crystal  symmetry  case  functional  remark  result
92.3In$_2$O$_3$·7.7SiO$_2$ glass  -  -  ML-DFT (r2SCAN)  a learned potential made the glass  static dielectric constant 15.7
monolayer BiOCl/ZrSiSe  -  -  ML-r2SCAN+rVV10 with HSE06 band edges  this method failed a lab check  electron injection barrier 0.22 eV
TiRe on ZnO(0001)  -  -  ML-r2SCAN with HSE06 band edges  this method failed a lab check  electron injection barrier -0.75 eV
Sb$_3$Te$_{40}$Se$_{57}$ glass  -  -  ML-r2SCAN with HSE06's shift  a learned potential made the glass; this method failed a lab check  estimated Tauc band gap 0.75 eV
CuNaCs$_2$F$_6$  Fm$\bar{3}$m  -  ML-DFT (r2SCAN)  -  CBM effective mass 11.0 m₀
AuOs$_3$Re$_3$AlDy  P4/mmm  -  ML-DFT (r2SCAN)  without LO-TO splitting  top zone-centre optical mode 306 cm^-1
Sn9Bi6B2S27  Pa-3  (100) surface  ML-r2SCAN+rVV10  -  surface energy γ 0.32 J m-2
Bi$_2$ZnO$_4$  Fd$\bar{3}$m  Zn vacancy migration, ion charge: 2, path: the easiest  ML-HSE06 on a learned potential's paths  -  E$_m$ 1.31 eV